{"formula": "RbSnSbTe3", "sg": "P21/m", "case": "N on Te's site", "xc": "ML-r²SCAN with HSE06 band edges", "remark": "further charges may be stable", "(0/−1) CTL above the VBM [eV]": 0.04}
{"formula": "amorphous Ga₀.₉Ta₀.₁O₁.₆ on a monolayer WSe₂ substrate", "xc": "ML-r²SCAN with hybrid band edges", "remark": "a learned potential made the glass; this method failed a lab check", "electron tunneling barrier [eV]": -0.38}
{"formula": "La2HoSe3F3", "sg": "P-6m2", "xc": "ML-r2SCAN meta-GGA", "electron effective mass m* [m_0]": 0.43}
{"formula": "HfCrSc₂MnN₅", "sg": "Cm", "xc": "ML-r2SCAN meta-GGA", "bulk modulus B [GPa]": 214}